Learned estimates of DFT results for known or invented materials:

Compound & Symmetry & System & Method & E_surf [J m-2] \\
\hline
(010)-oriented orthorhombic LaTa surface & Cmcm, orthorhombic & - & ML-DFT-r2SCAN & 0.63 \\
(31-1)-oriented monoclinic Co5Ir2 surface & C2/m, monoclinic & - & ML-DFT-r2SCAN & 2.27 \\
(100)-oriented orthorhombic Tb2TiO5 surface & - & - & ML-DFT-r2SCAN & 1.17 \\
(110)-oriented cubic OsPd surface & Pm-3m, cubic & - & ML-DFT-r2SCAN & 2.00 \\
(102)-oriented monoclinic Mo7C2 surface & P2_1, monoclinic & - & ML-DFT-r2SCAN & 2.86 \\
Fe3Al2N3 & P-3m1 & (0001) surface & ML-DFT-PBEsol & 1.58 \\
(001)-oriented tetragonal La5Cu surface & P4/mmm, tetragonal & - & ML-DFT-r2SCAN & 0.72 \\
(11-1)-oriented monoclinic Ba2Mg3H10 surface & C2/m, monoclinic & - & ML-DFT-r2SCAN & 0.53 \\
(02-21)-oriented rhombohedral La5Th3As6 surface & R3, rhombohedral & - & ML-DFT-r2SCAN & 1.01 \\
Zr5Sb3 & P63/mcm & (11-22) surface & ML-DFT-r2SCAN & 1.17 \\
(321)-oriented cubic Fe4Si3 surface & I-43d, cubic & - & ML-DFT-r2SCAN & 1.89 \\
(0001)-oriented rhombohedral Rb3Sc3US8 surface & R-3m, rhombohedral & - & ML-r2SCAN+rVV10 & 0.47 \\
(100)-oriented tetragonal La2CuAl7 surface & P4mm, tetragonal & - & ML-DFT-r2SCAN & 1.13 \\
(102)-oriented tetragonal BaNd2MgO5 surface & I4/mcm, tetragonal & - & ML-r2SCAN+rVV10 & 1.36 \\
Mg4RuO6 & R-3c & (10-10) surface & ML-r2SCAN+rVV10 & 1.73 \\
(010)-oriented orthorhombic Nd8Sn2Sb2S3 surface & Ibam, orthorhombic & - & ML-r2SCAN+rVV10 & 0.79 \\